# Learned estimates of DFT results (not first-principles results)

tetragonal Ag₂BeSnS₄ (I4̄), V_S, optimal growth conditions for forming the defect
functional: ML-r2SCAN with HSE06 band edges
remark: further charges may be stable
formation energy with Fermi level at valence band top (charge +2): 0.63 eV

rhombohedral BaSiSe₃ (R3̄m), V_Si, optimal growth conditions for forming the defect
functional: ML-r2SCAN with HSE06 band edges
remark: further charges may be stable
formation energy with Fermi level at valence band top (charge +2): 0.59 eV

rhombohedral ordered Mg₀.₂Cd₀.₈Te (R3m), Cdᵢ, optimal growth conditions for forming the defect
functional: ML-r2SCAN+rVV10 with HSE06 band edges
remark: further charges may be stable
formation energy with Fermi level at valence band top (charge +2): -0.52 eV

trigonal Sm₂O₂Se (P3̄m1), V_Se, optimal growth conditions for forming the defect
functional: ML-r2SCAN with HSE06 band edges
remark: further charges may be stable
formation energy with Fermi level at valence band top (charge +2): -3.50 eV

monoclinic holmium orthotantalate (C2/c), N_O, optimal growth conditions for forming the defect
functional: ML-r2SCAN with HSE06 band edges
remark: further charges may be stable
formation energy with Fermi level at valence band top (charge +2): -1.01 eV

triclinic Ti₄MnCdO₁₀ (P1̄), Oᵢ, optimal growth conditions for forming the defect
functional: ML-r2SCAN with HSE06 band edges
remark: further charges may be stable
formation energy with Fermi level at valence band top (charge +2): 1.28 eV

monoclinic Cd₂(SO₄)(OH)₂ (C2/c), C_O, optimal growth conditions for forming the defect
functional: ML-r2SCAN with HSE06 band edges
remark: further charges may be stable
formation energy with Fermi level at valence band top (charge +2): 0.32 eV

trigonal SrCu₂GeS₄ (P3₂21), Hf_Cu, optimal growth conditions for forming the defect
functional: ML-r2SCAN with HSE06 band edges
remark: further charges may be stable
formation energy with Fermi level at valence band top (charge +2): 1.20 eV

LiNb3O8 (C2/c), interstitial O, in the growth that favours it most
functional: ML-r2SCAN with HSE06 band edges
remark: further charges may be stable
formation energy with Fermi level at valence band top (charge +2): -0.51 eV

monoclinic Mg₅Si₂N₆ (C2/m), Zn_Mg, optimal growth conditions for forming the defect
functional: ML-r2SCAN with HSE06 band edges
remark: further charges may be stable
formation energy with Fermi level at valence band top (charge +2): 0.71 eV

hexagonal gadolinium indate, Oᵢ, optimal growth conditions for forming the defect
functional: ML-r2SCAN with HSE06 band edges
remark: further charges may be stable
formation energy with Fermi level at valence band top (charge +2): 1.37 eV

SrBi6V4O20 (C2/c), Bi vacancy, in the growth that favours it most
functional: ML-r2SCAN with HSE06 band edges
remark: further charges may be stable
formation energy with Fermi level at valence band top (charge +2): 2.30 eV

triclinic Zr₄Ti₆Sn₅S₁₂O₁₈ (P1), Sn_Ti, optimal growth conditions for forming the defect
functional: ML-r2SCAN with HSE06 band edges
remark: further charges may be stable
formation energy with Fermi level at valence band top (charge +2): 0.66 eV

monoclinic barium metasilicate (P2₁/c), Oᵢ, optimal growth conditions for forming the defect
functional: ML-r2SCAN with HSE06 band edges
remark: further charges may be stable
formation energy with Fermi level at valence band top (charge +2): 1.07 eV

tetragonal zinc selenogallate (I4̄), Gaᵢ, optimal growth conditions for forming the defect
functional: ML-r2SCAN+rVV10 with HSE06 band edges
remark: further charges may be stable
formation energy with Fermi level at valence band top (charge +2): -0.21 eV

trigonal Sr₃Al₃Ge₂SbO₁₄ (P321), N_O, optimal growth conditions for forming the defect
functional: ML-r2SCAN with HSE06 band edges
remark: further charges may be stable
formation energy with Fermi level at valence band top (charge +2): 0.96 eV